Estimated by a model fitted to DFT

3C-silicon carbide, $\mathrm{Co_{i}}$ migration, singly positive / surrogate DFT-HSE06 / migration barrier 2.8 eV
monoclinic hafnium oxide, complex formed by Hf-site Cu and Hf-site Ca / surrogate DFT-HSE06 / pairing energy for $\mathrm{Ca_{Hf}}$′′ + $\mathrm{Cu_{Hf}}$′′ ⇌ ($\mathrm{Ca_{Hf}}$–$\mathrm{Cu_{Hf}}$)′′′′ (positive = bound) -0.36 eV
zinc-blende boron nitride, $\mathrm{Ge_{i}}$ migration, doubly negative / ML-estimated DFT-r2SCAN / migration barrier 2.5 eV
diamond cubic silicon [Fd-3m], complex formed by an interstitial F atom and Se on a lattice site / ML-predicted DFT-HSE06 / pairing energy for $\mathrm{Se_{Si}}^{×}$ + $\mathrm{F_{i}}^{•}$ ⇌ ($\mathrm{Se_{Si}}$–$\mathrm{F_{i}}$)$^{•}$ (positive = bound) 1.49 eV
sphalerite (zinc sulfide), complex formed by an interstitial Li atom and Zn-site P / ML-predicted DFT-HSE06 / pairing energy for $\mathrm{P_{Zn}}^{•}$ + $\mathrm{Li_{i}}^{•}$ ⇌ ($\mathrm{P_{Zn}}$–$\mathrm{Li_{i}}$)$^{••}$ (positive = bound) -0.2 eV
wurtzite gallium nitride [P6$_3$mc], complex formed by Ga-site La and N-site Cl / estimated DFT-HSE06 / pairing energy for $\mathrm{Cl_{N}}^{••}$ + $\mathrm{La_{Ga}}^{×}$ ⇌ ($\mathrm{Cl_{N}}$–$\mathrm{La_{Ga}}$)$^{••}$ (positive = bound) 0.24 eV
α-quartz SiO2 [P3221], interstitial Cu next to interstitial Li / estimated DFT-HSE06 / pairing energy for $\mathrm{Cu_{i}}$′ + $\mathrm{Li_{i}}^{•}$ ⇌ ($\mathrm{Cu_{i}}$–$\mathrm{Li_{i}}$)$^{×}$ (positive = bound) 1.95 eV
β-silicon nitride [P6$_3$/m], complex formed by Si-site Ti and N-site S / ML-DFT-HSE06 / pairing energy for $\mathrm{S_{N}}$′ + $\mathrm{Ti_{Si}}$′ ⇌ ($\mathrm{S_{N}}$–$\mathrm{Ti_{Si}}$)′′ (positive = bound) 0.43 eV
alpha-alumina [R-3c], complex formed by Al-site Mn and Al-site Li / estimated DFT-HSE06 / pairing energy for $\mathrm{Li_{Al}}$′′ + $\mathrm{Mn_{Al}}$′ ⇌ ($\mathrm{Li_{Al}}$–$\mathrm{Mn_{Al}}$)′′′ (positive = bound) -0.93 eV
monoclinic zirconia [P2$_1$/c], complex formed by Zr-site Y and O-site S / surrogate DFT-HSE06 / pairing energy for neutral pair from neutral constituents (positive = bound) 1.41 eV
monoclinic ordered Hf$_{0.5}$Zr$_{0.5}$O$_2$ [Pc], complex formed by Zr-site P and Zr-site La, ordered alloy phase / surrogate DFT-HSE06 / pairing energy for Fermi energy at mid-gap (positive = bound) 0.68 eV
monoclinic IGZO (InGaZnO$_4$) [P2/m], complex formed by In-site Sb and In-site Mn, ordered alloy phase / ML-DFT-HSE06 / pairing energy for neutral pair from neutral constituents (positive = bound) 0.09 eV
diamond-cubic Ge [Fd-3m], P on Ge's site next to interstitial N / estimated DFT-HSE06 / pairing energy for neutral pair from neutral constituents (positive = bound) 1.12 eV
zircon-type hafnium silicate, complex formed by Si-site Ge and Si-site Ga / surrogate DFT-HSE06 / pairing energy for $\mathrm{Ga_{Si}}$′ + $\mathrm{Ge_{Si}}^{×}$ ⇌ ($\mathrm{Ga_{Si}}$–$\mathrm{Ge_{Si}}$)′ (positive = bound) -0.02 eV
C [Fd-3m], In on C's site next to P on C's site / ML-estimated DFT-HSE06 (remark: shallow levels aren't counted) / trap level E$_t$ − E$_v$ (+/0) 1.01 eV
wurtzite aluminum nitride [P6$_3$mc], complex formed by Al-site Li and Al-site In / ML-DFT-HSE06 / pairing energy for neutral pair from neutral constituents (positive = bound) 0.08 eV
cassiterite (tin dioxide), complex formed by an interstitial Cr atom and a vacant O site / ML-DFT-HSE06 (remark: shallow levels aren't counted) / trap level E$_t$ − E$_v$ (4+/3+) 1.18 eV
zinc-blende gallium arsenide [F-43m], complex formed by As-site Si and As-site F / surrogate DFT-HSE06 / pairing energy for Fermi energy at the conduction band edge (positive = bound) 0.13 eV
rutile GeO2 [P42/mnm], Be on Ge's site next to interstitial Cr / ML-DFT-HSE06 (remark: shallow levels aren't counted) / trap level E$_t$ − E$_v$ (2+/+) 0.46 eV
zinc-blende gallium antimonide [F-43m], complex formed by Ga-site C and Ga-site B / ML-predicted DFT-HSE06 / pairing energy for neutral pair from neutral constituents (positive = bound) 0 eV
molybdenite (molybdenum disulfide) [P6$_3$/mmc], complex formed by Mo-site Re and Mo-site Ge / ML-estimated DFT-HSE06 / pairing energy for neutral pair from neutral constituents (positive = bound) 1.1 eV
rutile titanium dioxide [P4$_2$/mnm], complex formed by an interstitial Mn atom and Ti-site W / ML-estimated DFT-HSE06 (remark: shallow levels aren't counted) / trap level E$_t$ − E$_v$ (2+/+) 2.74 eV
tetragonal tin monoxide, $\mathrm{Ge_{i}}$ migration, doubly positive / ML-predicted DFT-r2SCAN / migration barrier 0.98 eV
β-Ga2O3 [C2/m], C on O's site next to Ta on Ga's site / surrogate DFT-HSE06 / pairing energy for neutral pair from neutral constituents (positive = bound) 1.95 eV